However they are worded, all statements below give machine-learned estimates of the named method's results, not calculations or measurements. Some random noise has been added.

The estimated HSE06 number for the pairwise binding energy of the N_P substitutional defect adjacent to S occupying one P site in GaP (F-43m) (remark: all defects neutral) is 0.68 eV.
Turning to an interstitial vanadium atom in the first coordination shell of the Bi_As substitutional defect in BAs, the estimated HSE06 pair binding energy (neutral charge states, negative if unbound) amounts to about 0.74 eV.
Going by estimated HSE06, the binding energy for substitutional Sb on the N site adjacent to a single As atom replacing Ga in wurtzite GaN (remark: all defects neutral) should be 1.1 eV.
Applied to Nb on the B sublattice with Fe on the B sublattice as its nearest neighbour in zinc-blende BAs, estimated HSE06 gives the binding energy (energy released when two neutral defects form a neutral pair) as 1.5 eV.
The estimated HSE06 defect-pair binding energy (all species neutral, positive for attraction) for interstitial Al and one Mn atom in an interstitial position side by side in bulk 2H-MoS2 is 1.7 eV.
Q: What is the estimated HSE06 defect-defect binding energy for the first-neighbour pair formed by Sn at a site normally held by Ga and the Pd interstitial in GaAs (remark: all defects neutral)? A: 0.1 eV.
The entry for the 1NN complex of one Sb atom in place of a host Al atom with the vanadium interstitial in AlN records the estimated HSE06 pair binding strength (energy by which the neutral pair lies below its separate neutral constituents) as 0.5 eV.
If you need the pair binding energy (neutral charge states, negative if unbound) for Sc2O3 (Ia-3) with the Hf interstitial sitting right next to C occupying one O site, estimated HSE06 gives 6.13 eV.
